Pb7SnB6O18 in R-3
functional: ML-r2SCAN
electronic contribution to the dielectric constant: 4.03

ZrO2 in Pbca, O vacancy hopping, ion charge: -2, path: the easiest
functional: ML-HSE06 on a learned potential's paths
diffusion barrier: 0.71 eV

HfPN3 in Pnma, C substitutional on N (C_{N})
functional: an ML model of the study of a defect (r2SCAN, against HSE06's band edges)
remark: further charges may be stable
mid-gap defect formation energy in the most favourable chemical-potential limit: 2.00 eV

Sr2ZrMoO6 in I4/mmm
functional: ML-r2SCAN+U
E_f: -3.14 eV/atom

Fe5O10As in P1, neutral vacancy on the O sublattice (V_{O}), under oxygen-rich conditions
functional: ML-r2SCAN
defect formation energy: 2.28 eV

bromine in aluminum at 400 K
functional: ML-r2SCAN
grain boundary segregation free energy: -1.65 eV

Pnma Pd3B(001) on C2/m Ga4GeO8(20-1)
functional: ML-r2SCAN+rVV10 with HSE06 band edges
remark: this method failed a lab check
electron injection barrier: 0.03 eV

amorphous Ti51As38Y11 oxide
functional: ML-r2SCAN
remark: a learned potential made the glass
estimated Eg (with band tails): 3.00 eV